Estimates from a network trained on simulations (not simulated directly)

[ML-DFT (r2SCAN)] Y17MnZr6O36 [R3m], neutral O vacancy, O-rich: E_form = 6.1 eV
[ML-r²SCANh] gallium(III) telluride (Ga2Te3) [Cc], neutral vacancy on the tellurium sublattice, in the tellurium-rich limit: E_form = 1.5 eV